According to ML-DD-RSH-CAM, $\mathrm{Ni_{Cu}}$ in Cu$_2$S$_3$Si (space group Cc) (remark: further charges may be stable) has a (+1/0) level relative to the valence band maximum of 1.49 eV.
According to ML-r²SCAN with HSE06 band edges, $\mathrm{Sr_{Ca}}$ in Ca$_2$O$_7$Ta$_2$ (space group C2/m) (remark: further charges may be stable) has a (+1/0) level relative to the valence band maximum of 1.01 eV.
According to ML-r²SCAN with HSE06 band edges, $\mathrm{H_{i}}$ in ordered CuInSe$_{1.5}$S$_{0.5}$ (space group C2) (remark: further charges may be stable) has a (+1/0) level relative to the valence band maximum of 0.88 eV.
At the ML-HSE06 hybrid DFT level, Nb_Hf in calcium indium hafnium oxide (CaIn2HfO6) (space group No. 146) (remark: further charges may be stable) shows a (+1/0) level relative to the valence band maximum of 3.93 eV.
According to ML-DD-RSH-CAM, $\mathrm{Re_{Mo}}$ in MoO$_3$ (space group P2$_1$/m) (remark: further charges may be stable) has a (+1/0) level relative to the valence band maximum of 2.68 eV.
According to ML-r²SCAN with HSE06 band edges, $\mathrm{F_{O}}$ in O$_{12}$P$_2$Ti$_2$W (space group Pbcn) (remark: further charges may be stable) has a (+1/0) level relative to the valence band maximum of 3.59 eV.
At the ML-r²SCAN with HSE06 band edges level, $\mathrm{Vac_{Ge}}$ in Ge$_9$N$_{10}$O$_3$ (space group P6$_3$) (remark: further charges may be stable) shows a (+1/0) level relative to the valence band maximum of 1.40 eV.
According to ML-r²SCAN+rVV10 with HSE06 band edges, Mo on V's site in VO(PO4) (space group P4/n) (remark: further charges may be stable) has a (+1/0) level relative to the valence band maximum of 2.09 eV.
At the ML-HSE06 hybrid DFT level, Li on Mg's site in NaMg2TaInN7 (space group Pmn21) (remark: further charges may be stable) shows a (+1/0) level relative to the valence band maximum of 0.36 eV.
According to ML-HSE06 hybrid DFT, Ge on P's site in CaCuP (space group P63/mmc) (remark: further charges may be stable) has a (+1/0) level relative to the valence band maximum of 0.01 eV.
According to ML-r²SCAN+rVV10 with HSE06 band edges, Se on Cd's site in CaCdSe2 (space group P3m1) (remark: further charges may be stable) has a (+1/0) level relative to the valence band maximum of 0.63 eV.
According to ML-r²SCAN with HSE06 band edges, $\mathrm{O_{i}}$ in AlO$_4$V (space group P2$_1$) (remark: further charges may be stable) has a (+1/0) level relative to the valence band maximum of 1.35 eV.